# Predictions of a model fitted to DFT for possibly hypothetical materials

Calculations on orthorhombic CoNi2P (space group Pnma, No. 62) with ML-DFT (r2SCAN) yield a hydrostatic bulk modulus of 213 GPa.

Calculations on monoclinic Cu2CdGeTe3S (space group Cm, No. 8) with ML-r2SCAN+rVV10 yield a hydrostatic bulk modulus of 58 GPa.

Calculations on LiIn5GeSe10 (space group Pmc21) with ML-r2SCAN+rVV10 yield a hydrostatic bulk modulus of 31 GPa.

With ML-DFT (r2SCAN), we obtain for monoclinic HfO(SO4) (space group C2/c, No. 15) a hydrostatic bulk modulus of 61 GPa.

Calculations on orthorhombic MoCr2Si6 (space group C222, No. 21) with ML-DFT (r2SCAN) yield a hydrostatic bulk modulus of 212 GPa.

Calculations on Zn2PtO5 (space group C2/c) with ML-DFT (r2SCAN) yield a hydrostatic bulk modulus of 159 GPa.

Calculations on Sc3MgAl2 (space group C2/m) with ML-DFT (r2SCAN) yield a hydrostatic bulk modulus of 69 GPa.

Calculations on Fe3PdSe (space group Pm-3m) with ML-DFT (r2SCAN) yield a hydrostatic bulk modulus of 118 GPa.